Rough figures, taken from calculations and perturbed at random.

The approximate r²SCAN value of the change in the band discontinuities ΔEv and ΔEc (In0.5Al0.5As minus InP) for substitutional Ga on the Al or In site at the In0.5Al0.5As/InP(001) heterointerface (0.72×10¹⁴ cm⁻²) is 0.00 eV.
Estimated electron Schottky barrier for the Au(100)–monolayer TiS3 interface (remark: this method failed a lab check: a barrier's change between two contacts, against spectra) (approximate r²SCAN+rVV10 with HSE06 band edges): about 0.4 eV.
Based on approximate HSE06, the E(solute at interface) − E(solute in bulk In0.25Ga0.75N) for sulfur occupying the nitrogen site at the boundary between the In0.25Ga0.75N layer and the underlying GaN(0001) (2.85×10¹⁴ cm⁻²) is estimated at -0.08 eV.
The predicted ΔEv (SnSe2 relative to PtSe2) for monolayer PtSe2 stacked on monolayer SnSe2 (remark: this method failed a lab check: barrier for holes), using approximate r²SCAN+rVV10 with HSE06 band edges, is about -0.67 eV.
Approximate HSE06 + SOC predicts the electron barrier height shift for As for Si in plane 2 (site 2, with 1 Zr and 4 Si as neighbours) at a contact of amorphous Zr0.50Si0.50 on Si, sample 2 to be about -0.2 eV.
Turning to the (Be(In) + P(In)) complex in zinc-blende InP, the approximate HSE06 E_bind (isolated defects minus complex) for p-type limit, EF = Ev amounts to about 0.07 eV.
The approximate r²SCAN+rVV10 with HSE06 band edges prediction for the hole Schottky barrier of P4/mmm BaNb4O6(001) on Fm-3m PbSe(100) (remark: this method failed a lab check: a barrier's change between two metals on one substrate) is 1.01 eV.
Q: What is the approximate r²SCAN Em (3D) for interstitial helium (He(i)) diffusion in Mo (Im-3m, No. 229, bcc)? A: about 0.2 eV.
The entry for Sn on Ge's site next to a vacancy of Si in zinc-blende SiGe (F-43m, an ordered alloy) records the approximate HSE06 charge-state transition level (0/+) referenced to the VBM as about -0.41 eV.
Next is the (Li(Be) + H(i)) complex in α-BeO, where approximate HSE06 puts the E_bind (isolated defects minus complex) for (Li(Be)-H(i)) (q = +1) from Li(Be) (q = 0) + H(i) (q = +1) at about 0.25 eV.
In approximate r²SCAN+rVV10 with HSE06 band edges, the ΔEc (BaPdS2 relative to C) associated with a BaPdS2(110) (Cmcm)/C(110) (Fd-3m) junction is about -3.45 eV.
When HfO2 with a crystalline Cu3Ti overlayer (remark: a learned potential made the glass) is treated with approximate r²SCAN, the work of adhesion Wad for rigid separation is 2.63 J/m².
For the LaScO3/SrZrxGe1−xO3 (x = 0.25) heterojunction, pseudomorphic on BiGa0.75In0.25O3(001), the approximate dielectric-dependent hybrid + SOC ΔEv (LaScO3 relative to SrZr0.25Ge0.75O3) is 0.00 eV.
Approximate HSE06 + SOC electron barrier height shift for the indium dopant replacing silicon at site 2 of atomic plane 2 (coordinated by 4 Si) at the interface between silicon and amorphous Ti0.50Si0.50, wide sample 4: 0.18 eV.
If you need the ΔEv (Al0.25Ga0.75N relative to GaN) for the interface of Al0.25Ga0.75N on GaN(0001), approximate r²SCAN gives about -0.11 eV.
